None of the values below was calculated or measured; each is a machine-learned estimate of what the named method would yield. Some random noise has been added.

Surrogate r2SCAN puts the segregation energy (energy change on moving the dopant from inside the semiconductor to its most stable interface site) for one P atom in place of a host Si atom at an interface site in the amorphous SiO2/Si(001) stack (remark: an idealized interface; a learned potential made the glass) at -0.5 eV.
The surrogate r2SCAN number for the bulk-to-interface transfer energy (dopant energy at the best interface site minus that in the semiconductor) of the BaGe6/Si(001) interface with an interstitial O atom (remark: an idealized interface) is -0.9 eV.
Property: segregation energy (dopant energy at the best interface site minus that inside the semiconductor); system: substitutional Be on the Si site at the Ag3Sn/Si(001) interface (remark: an idealized interface); surrogate r2SCAN value: -1.3 eV.
The surrogate r2SCAN prediction for the interface segregation energy (referenced to the dopant inside the semiconductor, negative if the best interface site attracts it) of the EuSi2/Ge(110) interface with the As-on-Ge substitution (remark: an idealized interface) is -1.79 eV.
Within surrogate r2SCAN, the energy of segregation (dopant at the optimal interface site minus dopant in the semiconductor) for Ti2N (relaxed from COD 1100031) on Ge(111) with interstitial Ru at the interface (remark: an idealized interface) comes to -2.1 eV.
Here the bulk-to-interface transfer energy (dopant energy at the best interface site minus that in the semiconductor) for a substitutional Be atom at the buried interface of amorphous Dy2O3-covered SiGe(001) (remark: an idealized interface; a learned potential made the glass) is given by surrogate r2SCAN as -1.0 eV.
For the TiRu (relaxed from COD 1537946)/Si(001) interface with substitutional As on the Si site (remark: an idealized interface), surrogate r2SCAN gives the segregation energy (best interface site versus semiconductor bulk, negative values favour pile-up) as -0.5 eV.
For a system consisting of S substituting for Si located at the Si(001)/Ta2C boundary (remark: an idealized interface), the surrogate r2SCAN interfacial segregation energy is about -3.0 eV.
For the VIr3 (relaxed from COD 1538096)/Si(111) interface with C substituting for Si (remark: an idealized interface), the energy of segregation (dopant at the optimal interface site minus dopant in the semiconductor) at the surrogate r2SCAN level of theory is about -0.60 eV.
For one Zn atom in place of a host Ge atom at the interface of Ge(001) with an overlayer of YPd3 (relaxed from COD 1522384) (remark: an idealized interface), the interfacial segregation energy (energy at the preferred interface site, taking the semiconductor interior as zero) at the surrogate r2SCAN level of theory is -0.1 eV.
What does surrogate r2SCAN give for the interface segregation energy (referenced to the dopant inside the semiconductor, negative if the best interface site attracts it) of a single In atom replacing Si placed at the PtGe2-on-Si(110) interface (remark: an idealized interface)? about -1.51 eV.
For Ti at an interstitial site located at the Si(001)/PdGa5 boundary (remark: an idealized interface), the segregation energy (best interface site versus semiconductor bulk, negative values favour pile-up) expected from surrogate r2SCAN is -1.5 eV.
At the surrogate r2SCAN level, the interface segregation energy (referenced to the dopant inside the semiconductor, negative if the best interface site attracts it) for interstitial Ti placed at the Cu3Se2-on-Si(001) interface (remark: an idealized interface) is -2.0 eV.
Using surrogate r2SCAN, we find that the segregation energy (final minus initial energy as the dopant leaves the semiconductor interior for the best interface site) for an extra Mo atom between lattice sites sitting between the Cu film and the Si(001) surface (remark: an idealized interface) is about -1.14 eV.
